Machine-learning estimates, not calculations

{"formula": "TiGa3 (001) [I4/mmm]/AgScSe2 (10-12) [P-3m1]", "xc": "surrogate r2SCAN+rVV10", "remark": "this method failed a lab check: work of separation", "work of separation (WoS) [J m-2]": 1.7}
{"formula": "Ta (110) [Im-3m]/Ac2O3 (0001) [P-3m1]", "xc": "surrogate r2SCAN+rVV10", "remark": "this method failed a lab check: work of separation", "work of separation (WoS) [J m-2]": 1.8}
{"formula": "SrO (100) [Fm-3m]/Ge2Sb2Te5 (0001) [P-3m1]", "xc": "surrogate r2SCAN+rVV10", "work of separation (WoS) [J m-2]": 0.4}
{"formula": "Pmmn TaNi3(010) on Fm-3m Rh(110)", "xc": "surrogate r2SCAN+rVV10", "work of separation (WoS) [J m-2]": 5.4}
{"formula": "Ta3Al2C (110) [P4132]/HfO2 (110) [Pca21]", "xc": "surrogate r2SCAN+rVV10", "remark": "this method failed a lab check: work of separation", "work of separation (WoS) [J m-2]": 2.5}
{"formula": "Pd(111) on TaN(11−20) (ε-TaN structure)", "xc": "surrogate r2SCAN+rVV10", "remark": "this method has passed no lab check, and failed one on pairs that react", "interfacial cleavage energy [J m-2]": 2.3}
{"formula": "interface between Hf (0001) and OsB2 (110)", "xc": "surrogate r2SCAN+rVV10", "remark": "this method has passed no lab check, and failed one on pairs that react", "interfacial cleavage energy [J m-2]": 5.3}
{"formula": "NbP (001) [I41md]/Pt2Ge (10-11) [P-62m]", "xc": "surrogate r2SCAN+rVV10", "work of separation (WoS) [J m-2]": 4}
{"formula": "TaO2 (110) [P42/mnm]/TiSe (10-10) [P63/mmc]", "xc": "surrogate r2SCAN+rVV10", "work of separation (WoS) [J m-2]": 1.7}
{"formula": "Cr3C2 (100) [Pnma]/ScRh3 (110) [Pm-3m]", "xc": "surrogate r2SCAN+rVV10", "work of separation (WoS) [J m-2]": 4.9}
{"formula": "AlAsO4 (01-12) [P3121]/CdAs2O6 (10-10) [P-31m]", "xc": "surrogate r2SCAN+rVV10", "work of separation (WoS) [J m-2]": 1.2}
{"formula": "Fm-3m ZrB12(111) on P63mc BeO(0001)A", "xc": "surrogate r2SCAN+rVV10", "remark": "this method failed a lab check: work of separation", "work of separation (WoS) [J m-2]": 3.2}
{"formula": "LiI (110) [Fm-3m]/GeTe (110) [Fm-3m]", "xc": "surrogate r2SCAN+rVV10", "work of separation (WoS) [J m-2]": 0.5}
{"formula": "InP (110) [F-43m]/CsH (100) [Fm-3m]", "xc": "surrogate r2SCAN+rVV10", "work of separation (WoS) [J m-2]": 0.6}
{"formula": "LaCu2 (0001) [P6/mmm]/SrSn2As2 (0001) [R-3m]", "xc": "surrogate r2SCAN+rVV10", "work of separation (WoS) [J m-2]": 1.6}
{"formula": "P3121 BaZnO2(10-10) on Cmcm BaZnOS(110)", "xc": "surrogate r2SCAN+rVV10", "work of separation (WoS) [J m-2]": 1.9}
{"formula": "Ti (10-10) [P63/mmc]/BaWO4 (001) [I41/a]", "xc": "surrogate r2SCAN+rVV10", "remark": "this method failed a lab check: work of separation", "work of separation (WoS) [J m-2]": 1.8}
{"formula": "Nb5N6 (10-10) [P63/mcm]/TiAl3 (101) [I4/mmm]", "xc": "surrogate r2SCAN+rVV10", "work of separation (WoS) [J m-2]": 3.6}
{"formula": "interface between Co (0001) and TaN-terminated Ta2N (11−21)", "xc": "surrogate r2SCAN+rVV10", "remark": "this method has passed no lab check, and failed one on pairs that react", "interfacial cleavage energy [J m-2]": 4.3}
{"formula": "PtGeSe (010) [Pca21]/CaH2 (011) [Pnma]", "xc": "surrogate r2SCAN+rVV10", "work of separation (WoS) [J m-2]": 0.8}
{"formula": "GeO2 (01-11) [P3121]/Cd2GeAs4 (001) [Pnma]", "xc": "surrogate r2SCAN+rVV10", "work of separation (WoS) [J m-2]": 1.5}
{"formula": "Nb2B3 (010) [Cmcm]/NbAs (001) [I41md]", "xc": "surrogate r2SCAN+rVV10", "work of separation (WoS) [J m-2]": 4}
{"formula": "I41/amd Sn(101) on Fm-3m TaN(100)", "xc": "surrogate r2SCAN+rVV10", "work of separation (WoS) [J m-2]": 1.5}
{"formula": "MgTe (11-20) [P63mc]/CaCN2 (01-12) [R-3m]", "xc": "surrogate r2SCAN+rVV10", "work of separation (WoS) [J m-2]": 0.5}